Machine-learning estimates, not calculations

{"formula": "α-Al2O3", "case": "nearest-neighbor pair of a hydrogen atom at an interstitial site and a lithium atom occupying an aluminum site", "xc": "ML-estimated HSE06", "binding energy (positive if they attract) (Li_Al(0) + H_i(+1) → Li_Al–H_i(+1)) [eV]": 1.12}
{"formula": "monoclinic ZrO2", "sg": "P21/c", "case": "Ba-on-Zr substitution with the Sr-on-Zr substitution as its nearest neighbour", "xc": "ML-predicted HSE06", "binding energy of the complex formed via Ba_Zr(0) + Sr_Zr(-2) → Ba_Zr–Sr_Zr(-2) [eV]": 0.93}
{"formula": "rock-salt MgO", "case": "Ge on Mg's site next to interstitial F", "xc": "ML-predicted HSE06", "binding energy of the +2 complex [eV]": 0.1}
{"formula": "monoclinic HfO2", "sg": "P21/c", "case": "nearest-neighbour configuration of substitutional Be on the Hf site and Ti substituting for Hf", "xc": "ML-predicted HSE06", "pair binding energy (Be_Hf(+1) + Ti_Hf(0) → Be_Hf–Ti_Hf(+1)) [eV]": 0.38}
{"formula": "α-quartz SiO2", "case": "C on O's site next to Nb on Si's site", "xc": "ML-predicted HSE06", "binding energy (positive if they attract) (between neutral defects) [eV]": 2.28}
{"formula": "3C-GaP", "case": "F_i-N_i complex", "xc": "ML-HSE06", "pair binding energy (F_i(+1) + N_i(0) → F_i–N_i(+1)) [eV]": 1.14}
{"formula": "bulk 2H-WSe2", "case": "substitutional iron on the tungsten sublattice paired with phosphorus in place of one selenium atom", "xc": "ML-HSE06", "binding energy associated with Fe_W(0) + P_Se(-1) → Fe_W–P_Se(-1) [eV]": 0}
{"formula": "wurtzite GaN", "sg": "P63mc", "case": "nearest-neighbor pair of substitutional Zn on the Ga sublattice and Hf on the Ga site", "xc": "ML-estimated HSE06", "binding energy of the complex formed via Hf_Ga(+1) + Zn_Ga(-1) → Hf_Ga–Zn_Ga(0) [eV]": 0.57}
{"formula": "InGaZnO4", "sg": "P2/m", "case": "N on O's site next to Y on In's site, an ordered alloy", "xc": "ML-HSE06", "binding energy (positive if they attract) (N_O(-1) + Y_In(0) → N_O–Y_In(-1)) [eV]": -0.15}
{"formula": "rutile SnO2", "sg": "P42/mnm", "case": "single Zr atom replacing Sn and a single In atom replacing Sn on neighbouring sites", "xc": "ML-estimated HSE06", "binding energy (positive if they attract) (Fermi level at mid-gap) [eV]": 0.12}
{"formula": "4H-SiC", "sg": "P63mc", "case": "Cl_C-N_Si complex", "xc": "ML-HSE06", "binding energy (positive if they attract) (Cl_C(+1) + N_Si(0) → Cl_C–N_Si(+1)) [eV]": 3.54}
{"formula": "monoclinic Ga2O3", "case": "nearest-neighbor pair of a zinc atom occupying a gallium site and a selenium atom occupying an oxygen site", "xc": "surrogate HSE06", "neutral complex dissociation energy [eV]": 1.07}
{"formula": "wurtzite AlN", "sg": "P63mc", "case": "Mo substituting for Al in the first coordination shell of the Si_Al substitutional defect", "xc": "ML-HSE06", "fixed-charge binding energy (q = +2) [eV]": -0.44}
{"formula": "HfZrO4", "sg": "Pc", "case": "nearest-neighbor pair of Na substituting for Hf and Br on the O site, an ordered alloy", "xc": "estimated HSE06", "association energy for Br_O(+3) + Na_Hf(0) → Br_O–Na_Hf(+3) [eV]": 1.88}
{"formula": "2H-MoS2", "case": "1NN complex of a single O atom replacing S with Na at a site normally held by Mo", "xc": "ML-HSE06", "binding energy of the complex formed via Na_Mo(-3) + O_S(0) → Na_Mo–O_S(-3) [eV]": 0.76}
{"formula": "beta-Si3N4", "sg": "P63/m", "case": "nearest-neighbor pair of the silicon vacancy and gallium substituting for silicon", "xc": "ML-estimated HSE06", "binding energy (positive if they attract) (Ga_Si(-1) + v_Si(-1) → Ga_Si–v_Si(-2)) [eV]": -0.22}
{"formula": "HfSiO4", "sg": "I41/amd", "case": "Na in place of one Si atom beside Mn on the Hf site", "xc": "ML-predicted HSE06", "stabilization energy of the pair in Mn_Hf(0) + Na_Si(-1) → Mn_Hf–Na_Si(-1) [eV]": 1.3}
{"formula": "litharge-type SnO", "case": "nearest-neighbour configuration of substitutional Re on the Sn site and an interstitial Li atom", "xc": "ML-estimated HSE06", "neutral-state association energy [eV]": -0.08}
{"formula": "diamond cubic Si", "case": "nearest-neighbour pair of a single Cu interstitial and the As_Si substitutional defect", "xc": "estimated HSE06", "binding energy, neutral complex from neutral partners [eV]": 0.43}
{"formula": "bixbyite In2O3", "sg": "Ia-3", "case": "Fe_In substitution paired with a Cr atom at an interstitial site", "xc": "ML-predicted HSE06", "binding energy (positive if they attract) (Fermi level at the host's own trapped hole's level) [eV]": 0.08}
{"formula": "CuAu-I ordered InGaAs2", "sg": "P-4m2", "case": "C on In's site next to Zr on Ga's site, an ordered alloy", "xc": "ML-HSE06", "binding energy (positive if they attract) (C_In(+1) + Zr_Ga(+1) + 2 e⁻ → C_In–Zr_Ga(0)) [eV]": 0.14}
{"formula": "rutile GeO2", "case": "Te on O's site next to Zn on Ge's site", "xc": "ML-estimated HSE06", "binding energy (attraction positive) for Te_O(0) + Zn_Ge(-2) → Te_O–Zn_Ge(-2) [eV]": 0.47}
{"formula": "BN", "sg": "F-43m", "case": "single Mn atom replacing B with Be occupying one B site as its nearest neighbour", "xc": "ML-HSE06", "complex binding energy for total charge -1 [eV]": 0.19}
{"formula": "wurtzite BeO", "sg": "P63mc", "case": "interstitial Fe beside the O vacancy", "xc": "ML-estimated HSE06", "binding energy of the complex formed via v_O(-2) + Fe_i(-2) → v_O–Fe_i(-4) [eV]": 2.43}